crystal & method & remark & hole barrier from the first layer into the second [eV] \\
\hline
interface of Sr$_{0.5}$Pb$_{0.5}$SnO$_3$ with CaSnO$_3$ on a (001) PbZrO$_3$ substrate & an ML model of a dielectric-dependent hybrid + spin-orbit coupling & this method failed a lab check & 1.06 \\